# Surrogate-model predictions for possibly hypothetical materials (not calculations)

Within ML-r2SCAN meta-GGA, Co–W–B metallic glass (70 at.% Co, 3 at.% W and 27 at.% B) (remark: a learned potential made the glass; the modulus is about 15% above a fully relaxed glass's) is found to have a Young's modulus of 201 GPa. amorphous Zr38Ti30Hf26Ta6 oxide was studied in ML-r2SCAN+rVV10 (remark: a learned potential made the glass), where its Young's modulus equals 133 GPa. a-As–B–Se (24 at.% As, 10 at.% B and 66 at.% Se) was studied in ML-r2SCAN+rVV10 (remark: a learned potential made the glass), where its Young's modulus equals 14.9 GPa. a-Ga-Zn-In-O (cation ratio Ga:Zn:In = 57:27:16) was studied in ML-r2SCAN+rVV10 (remark: a learned potential made the glass), where its Young's modulus equals 106 GPa.